(010) Sb<sub>2</sub>Se<sub>16</sub>V<sub>9</sub> surface (P-1, triclinic) by ML-PBEsol -> workfunction 4.96 eV
amorphous tellurium calcium oxide (Ca/(Te+Ca) = 0.35) by ML-r2SCAN (remark: a learned potential made the glass) -> formation energy -1.93 eV atom⁻¹
LaGaGeH (P3m1) by ML-r2SCAN, quasi-harmonic to first order -> α<sub>V</sub>/3 at room temperature (r2SCAN) 14.9 ppm/°C
Ag<sub>2</sub>Cs<sub>2</sub>Po<sub>4</sub>Zr (C222, orthorhombic) by ML-r2SCAN+rVV10 -> predicted energy band gap 1.40 eV
CaLuCuS<sub>3</sub> (calcium lutetium copper sulfide) (Cmcm, orthorhombic) by ML-r2SCAN+rVV10 -> modulus of rigidity 32.2 GPa
β-Cs<sub>2</sub>I<sub>4</sub>O<sub>11</sub> by ML-r2SCAN -> optical dielectric constant calculated with r2SCAN 3.57
C<sub>8</sub>H<sub>12</sub>N<sub>2</sub>O<sub>8</sub>Cd (P2<sub>1</sub>/c, monoclinic) by ML-r2SCAN+rVV10 -> electron effective mass 7.6 m₀
(101) intermetallic Cu<sub>2</sub>Au<sub>6</sub>Al surface (Fmmm, orthorhombic) by ML-r2SCAN -> workfunction 4.89 eV
A15 molybdenum, V<sub>Mo</sub> migration, path: the easiest by ML-r2SCAN on a learned potential's paths -> diffusion energy barrier 1.08 eV
rhombohedral NaScO<sub>2</sub>(0001) on tetragonal AlGaAs<sub>2</sub>(001) [zincblende (100)] by ML-r2SCAN+rVV10 (remark: this method failed a lab check) -> W<sub>sep</sub> 1.04 J/m²
Ba3Pd2Ag4 (C2/m), (001) surface by ML-r2SCAN -> surface energy σ 0.60 J/m²
LaHf2H6 (P6/mmm), (0001) surface by ML-RPBE -> H adsorption energy (RPBE) -0.56 eV
In0.6875Ga0.3125As/InAs0.875P0.125 on In0.3125Al0.6875As(001) by ML-HSE06 with spin–orbit coupling (remark: this method failed a lab check) -> valence band offset (In<sub>0.6875</sub>Ga<sub>0.3125</sub>As relative to InAs<sub>0.875</sub>P<sub>0.125</sub>) -0.04 eV
In-Ga-As metallic glass (31 at.% Ga and 8 at.% As, balance In) by ML-r2SCAN (remark: a learned potential made the glass) -> zero-frequency dielectric constant 24.5
Th<sub>2</sub>TiN (thorium titanium nitride) (Immm, orthorhombic), (112) slab by ML-r2SCAN -> surface energy σ 1.27 J/m²
Pt<sub>2</sub>HfS<sub>6</sub> (platinum hafnium sulfide) (P-31m, trigonal) by ML-r2SCAN -> isotropic average of the lattice thermal conductivity tensor at room temperature without isotopic disorder (phonon Boltzmann equation, r2SCAN meta-GGA) 27.0 W/m·K
glassy Al-Y-La-O (cation ratio Al:Y:La = 68:27:5) by ML-r2SCAN+rVV10 (remark: a learned potential made the glass) -> Young modulus 125 GPa
BrMnO<sub>2</sub>Sr<sub>2</sub> (R-3m, rhombohedral), manganese vacancy by ML-r2SCAN with HSE06 band edges (remark: further charges may be stable) -> acceptor level (0/-1) above E<sub>v</sub> 1.65 eV
LaRuF<sub>6</sub> (lanthanum ruthenium fluoride) (R-3, rhombohedral) by ML-r2SCAN -> hole effective mass 26.2 m₀
MnFeHfN<sub>3</sub> (manganese iron hafnium nitride) (P1, triclinic) by ML-r2SCAN -> enthalpy of formation -0.90 eV atom⁻¹
Pt5FeP (P4/mmm) by ML-PBEsol with spin–orbit coupling -> ρ(300 K) 37.7 uOhm cm
GaN(000-1) covered by YNi<sub>3</sub> by ML-r2SCAN -> specific interface energy γ<sub>i</sub> 0.95 J/m²
intermetallic Y<sub>12</sub>Ni<sub>6</sub>Au (C2/c, monoclinic) by ML-r2SCAN -> predicted energy band gap 0.00 eV
a-SiLaSrON (18.5 at.% Si, 15.8 at.% La, 4.2 at.% Sr, 54 at.% O and 7.4 at.% N) by ML-r2SCAN (remark: a learned potential made the glass) -> formation energy -3.11 eV atom⁻¹
orthorhombic Sr<sub>2</sub>Si(010) contacted by tetragonal Ni<sub>3</sub>P(110) by ML-r2SCAN+rVV10 with HSE06 band edges (remark: this method failed a lab check) -> E<sub>c</sub> − E<sub>F</sub> at the interface 0.44 eV
amorphous Zr59Hf29Co12 oxynitride with 25% N by ML-r2SCAN (remark: a learned potential made the glass) -> zero-frequency dielectric constant 24.7
La<sub>3</sub>LuO<sub>6</sub> (lanthanum lutetium oxide) (P-6m2, hexagonal) by ML-r2SCAN -> electron effective mass 0.72 m₀
ScNb3C3 (P1) by ML-r2SCAN -> enthalpy of formation -0.70 eV atom⁻¹
C<sub>12</sub>H<sub>9</sub>O<sub>3</sub>PSe (R3c, rhombohedral) by ML-G0W0 with spin-orbit coupling -> predicted energy band gap 5.50 eV
ML GaS contacted by Hf(0001) by ML-r2SCAN+rVV10 with HSE06 band edges (remark: this method failed a lab check) -> E<sub>c</sub> − E<sub>F</sub> at the interface 1.67 eV
YGe on CdS(000-1) by ML-r2SCAN with HSE06 band edges (remark: this method failed a lab check) -> E<sub>c</sub> − E<sub>F</sub> at the interface 0.07 eV
LaLu3GeBiO6 (I4mm) by ML-r2SCAN -> enthalpy of formation -3.00 eV atom⁻¹